Learned estimates of DFT results for materials that may not exist (not simulated directly):

We ran ML-DFT-r2SCAN on Zn3TiO5 (space group P63/mmc) and found that its estimated band gap is 1.4 eV.
When amorphous Si0.81B0.19O1.117N0.526 is calculated with ML-r²SCAN with HSE06's shift (remark: a learned potential made the glass; this method failed a lab check), the estimated Tauc gap is 5.4 eV.
We ran ML-r²SCAN+rVV10 with HSE06 band edges on Hf(0001) on ThO2(110) (fluorite structure) and found that its electron barrier is 1.8 eV.
When cubic Cu3LaO4 (space group Pm-3n) is calculated with ML-DFT-r2SCAN, the estimated band gap is 0.0 eV.